Surrogate-model predictions

ML-predicted HSE06 hybrid DFT run on zinc-blende InP in F-43m, Sn on In's site next to interstitial vanadium (V, which isn't a vacancy) (remark: shallow levels aren't counted) finished: E(4+/3+) - E_VBM = 0 eV
surrogate HSE06 run on monoclinic HfO2, interstitial K atom and Zr on the Hf sublattice on neighbouring sites finished: binding energy (positive if they attract) (between neutral defects) = 0.36 eV
ML-predicted HSE06 run on α-Al2O3 in R-3c, S at an O site paired with a Fe interstitial (remark: shallow levels aren't counted) finished: +4/+3 level below the conduction band minimum = 7.47 eV
ML-estimated r2SCAN run on AlAs in F-43m, Ga migration by the interstitial mechanism, zinc-blende, charge 0 finished: long-range migration barrier = 1.28 eV
ML-predicted HSE06 run on 4H-SiC, substitutional Sc on the Si sublattice beside substitutional Cu on the Si sublattice finished: equilibrium binding energy at mid-gap = -0.37 eV
ML-estimated r2SCAN run on HfSiO4 in I41/amd, Pd(i) [+1], zircon-type finished: long-range migration barrier = 0.43 eV
ML-predicted HSE06 run on wurtzite AlN, Ag at a site normally held by Al and Be substituting for Al on neighbouring sites finished: defect-pair binding energy for Ag_Al(0) + Be_Al(-1) → Ag_Al–Be_Al(-1) = 0.46 eV
ML-predicted HSE06 run on tungstenite (WS2) in P63/mmc, one Ti atom in place of a host W atom paired with Sr at a site normally held by W at nearest-neighbour distance (remark: shallow levels aren't counted) finished: position of the 0/-1 level above the VBM = 0.27 eV